{"formula": "Cs16RbLi7La8Br48", "sg": "R3m, #160", "xc": "ML-r2SCAN + SOC", "conduction band spin-splitting energy [meV]": 0}
{"formula": "CsRbSnAsP", "sg": "Ibam", "xc": "ML-r2SCAN + SOC", "conduction band spin-splitting energy [meV]": 0}
{"formula": "Na2BiNpSe4", "sg": "P2/m, #10", "xc": "ML-r2SCAN + SOC", "conduction band spin-splitting energy [meV]": 0}
{"formula": "Ca4Sb2Te", "sg": "I-42d, #122", "xc": "ML-r2SCAN + SOC", "conduction band spin-splitting energy [meV]": 0}
{"formula": "CaLuAgSe2S", "sg": "Cmcm", "xc": "ML-r2SCAN + SOC", "conduction band spin-splitting energy [meV]": 0}
{"formula": "C5H5CuN6O", "sg": "P2_1/c, #14", "xc": "ML-r2SCAN + SOC", "conduction band spin-splitting energy [meV]": 0}
{"formula": "Zr2SnS6", "sg": "C2/m", "xc": "ML-r2SCAN + SOC", "conduction band spin-splitting energy [meV]": 0}
{"formula": "Ca2ScO3I", "sg": "P4/nmm", "xc": "ML-r2SCAN + SOC", "conduction band spin-splitting energy [meV]": 0}
{"formula": "Sc2HgTe4", "sg": "P1, #1", "xc": "ML-r2SCAN + SOC", "conduction band spin-splitting energy [meV]": 5}
{"formula": "Cs4Cd3Cl10", "sg": "I4/mmm, #139", "xc": "ML-r2SCAN + SOC", "conduction band spin-splitting energy [meV]": 0}
{"formula": "Cs2TeSeO6F2", "sg": "Pccn", "xc": "ML-r2SCAN + SOC", "conduction band spin-splitting energy [meV]": 0}
{"formula": "La5Sc2Te2SN5", "sg": "P3, #143", "xc": "ML-r2SCAN + SOC", "conduction band spin-splitting energy [meV]": 0}
{"formula": "CuMgRhF6", "sg": "Pmn21", "xc": "ML-r2SCAN + SOC", "conduction band spin-splitting energy [meV]": 1}
{"formula": "C6H15ClN3NaO3", "sg": "P31c, #159", "xc": "ML-r2SCAN + SOC", "conduction band spin-splitting energy [meV]": 0}
{"formula": "FrSr(CO3)F", "sg": "P-6m2, #187", "xc": "ML-r2SCAN + SOC", "conduction band spin-splitting energy [meV]": 0}
{"formula": "Rb2La2HfS6", "sg": "C2/m, #12", "xc": "ML-r2SCAN + SOC", "conduction band spin-splitting energy [meV]": 0}
{"formula": "RbKPtSe2", "sg": "Imm2, #44", "xc": "ML-r2SCAN + SOC", "conduction band spin-splitting energy [meV]": 13}
{"formula": "SrSb2O6", "sg": "P6_3/mcm, #193", "xc": "ML-r2SCAN + SOC", "conduction band spin-splitting energy [meV]": 0}
{"formula": "RbCuSeO4", "sg": "C2, #5", "xc": "ML-r2SCAN + SOC", "conduction band spin-splitting energy [meV]": 0}
{"formula": "C7H6ClNO2", "sg": "P-1, #2", "xc": "ML-r2SCAN + SOC", "conduction band spin-splitting energy [meV]": 0}
{"formula": "Cs2MgGeTe4", "sg": "C2, #5", "xc": "ML-r2SCAN + SOC", "conduction band spin-splitting energy [meV]": 0}
{"formula": "Ca2Mg8GaAgTe4S8", "sg": "P2_1/c, #14", "xc": "ML-r2SCAN + SOC", "conduction band spin-splitting energy [meV]": 0}
{"formula": "Si2Te3S", "sg": "Cm, #8", "xc": "ML-r2SCAN + SOC", "conduction band spin-splitting energy [meV]": 1}
{"formula": "NaCa2Zn2As3", "sg": "P2_12_12_1, #19", "xc": "ML-r2SCAN + SOC", "conduction band spin-splitting energy [meV]": 0}